ML estimates (not first-principles results)

CdSi2O5 (C2/c)
functional: ML-HSE06, on the structure from r2SCAN
electronic permittivity: 2.9

Ta3B4 on a β-Ga2O3 (010) substrate
functional: ML-r2SCAN with HSE06 band edges
remark: this method failed a lab check
electron barrier: 0.5 eV

Mo2RuSi(1 2 0) slab (P4_2/n)
functional: ML-r²SCAN
work function: 4.5 eV

Ni3Be/a-SiO2 interface
functional: ML-r²SCAN
remark: a learned potential made the glass
unrelaxed work of separation: 1.0 J/m²

hexagonal Sr (0001) on top of monoclinic V2Se9 (110)
functional: ML-r2SCAN+rVV10 with HSE06 band edges
remark: this method failed a lab check
electron barrier: 0.5 eV

CaCr2Bi2O7 (R32), at 300 K
functional: ML-r²SCAN
isotopically pure lattice thermal conductivity: 3.1 W/(m K)

LiLaP2SO5(1 1 0) slab (Cmc2_1)
functional: ML-r2SCAN+rVV10
ionization potential: 5.7 eV

body-centered tetragonal In (101) on top of orthorhombic Ta3N5 (001)
functional: ML-r2SCAN+rVV10 with HSE06 band edges
remark: this method failed a lab check
electron barrier: 0.3 eV

Sc3CoGa3 (C2/m)
functional: ML-r²SCAN
bulk modulus: 91 GPa

monolayer BiOBr on Au(110)
functional: ML-r2SCAN+rVV10 with HSE06 band edges
remark: this method failed a lab check
electron barrier: -0.3 eV

Sc4TeAu4Se7 (R-3m), selenium diffusion via vacancies, ion charge: -2, path: the easiest
functional: ML-HSE06 on a learned potential's paths
migration barrier: 1.1 eV

AgHfF6 (I4/mmm)
functional: ML-r²SCAN
hole mass: 1.2 m_e

CeTiO4 (I4_1/amd), at T = 300 K
functional: ML-r2SCAN+U
isotopically pure lattice thermal conductivity: 8 W/(m K)

a-Ag0.3Mg0.28Sb0.23Se0.19
functional: ML-r2SCAN+rVV10
remark: a learned potential made the glass
Young's modulus: 48 GPa

AcPu2S4 (Fd-3m)
functional: ML-r²SCAN
energy of formation: -2.2 eV per atom

Mg6CrCu4AuO14 (C2/m), (001) surface
functional: ML-r²SCAN
surface energy: 0.9 J/m²

Mn5Zn3 (P6_3/mcm), neutral vacancy on the manganese sublattice (V_Mn), at the Mn-rich extreme
functional: ML-r²SCAN
defect formation energy: 1.0 eV

Ca2FeVO6(1 0 1) slab (P2_1/c)
functional: ML-r²SCAN
surface energy: 1.1 J/m²

amorphous Zn72Zr18S10 oxide
functional: ML-r²SCAN
remark: a learned potential made the glass
static dielectric constant: 14

La2PdAg4Ga3 (P-4m2)
functional: ML-r²SCAN
shear modulus: 17 GPa

Sr3SiO5 (I4/mcm)
functional: ML-r²SCAN
mean linear thermal expansion at 300 K: 13 ppm/K

monolayer h-BN on RhTe2
functional: ML-r2SCAN+rVV10
unrelaxed work of separation: 0.3 J/m²

SmDyBiRhO6 (Cc)
functional: ML-HSE
remark: 4f levels left out
estimated band gap: 3.0 eV

a-Te0.62Se0.25Ge0.13
functional: ML-r2SCAN with HSE06's shift
remark: a learned potential made the glass; this method failed a lab check
estimated Tauc gap: 0.7 eV